{"formula": "P6_3/mmc Be(0001) grown on I4/mcm Ta2Cd(101)", "xc": "ML-r2SCAN+rVV10", "remark": "this method failed a lab check", "work of separation [J/m²]": 3.16}
{"formula": "P2_1/c XeF4(10-2) grown on F-43m ThNiSn(100)", "xc": "ML-r2SCAN+rVV10", "remark": "this method failed a lab check", "work of separation [J/m²]": 4.51}
{"formula": "P-3m1 HfS2(0001) on P63/mmc GaSe(0001)", "xc": "ML-r2SCAN+rVV10", "remark": "this method failed a lab check", "work of separation [J/m²]": 0.24}
{"formula": "R3m MoS2(0001) grown on Pnma GdGaO3(110)", "xc": "ML-r2SCAN+rVV10", "remark": "this method failed a lab check", "work of separation [J/m²]": 0.39}
{"formula": "Fm-3m BaS(100) grown on Amm2 BaTiO3(010)", "xc": "ML-r2SCAN+rVV10", "remark": "this method failed a lab check", "work of separation [J/m²]": 0.62}
{"formula": "F-43m ZnS(110) grown on F-43m InP(100)", "xc": "ML-r2SCAN+rVV10", "remark": "this method failed a lab check", "work of separation [J/m²]": 0.69}
{"formula": "I4/mcm W2B(001) on P42/ncm AuI(001)", "xc": "ML-r2SCAN+rVV10", "remark": "this method failed a lab check", "work of separation [J/m²]": 1.59}
{"formula": "I4_1/amd MoB(001) grown on F-43m BAs(110)", "xc": "ML-r2SCAN+rVV10", "remark": "this method failed a lab check", "work of separation [J/m²]": 2.14}
{"formula": "Pnnm RuAs2(010) on Ibam Ba2ZnSb2(010)", "xc": "ML-r2SCAN+rVV10", "remark": "this method failed a lab check", "work of separation [J/m²]": 0.90}
{"formula": "Ibam Ti6Ge5(010) grown on P2_1/c Ba2Bi2O5(100)", "xc": "ML-r2SCAN+rVV10", "remark": "this method failed a lab check", "work of separation [J/m²]": 1.76}
{"formula": "Pnnm RuAs2(001) on P6322 CaTa4Se11(10-12)", "xc": "ML-r2SCAN+rVV10", "remark": "this method failed a lab check", "work of separation [J/m²]": 1.10}
{"formula": "R-3m NaN3(01-12) grown on P-3m1 SrMg2As2(0001)", "xc": "ML-r2SCAN+rVV10", "remark": "this method failed a lab check", "work of separation [J/m²]": 0.48}